Estimated by a model fitted to DFT

α-Al2O3, Li on Al's site next to Si on O's site by estimated HSE06 → defect-pair binding energy for Li_Al(-2) + Si_O(0) → Li_Al–Si_O(-2) 0.46 eV
h-BN, Na interstitial beside an In_B substitution by ML-estimated HSE06 → binding energy with pair and constituents neutral 1.93 eV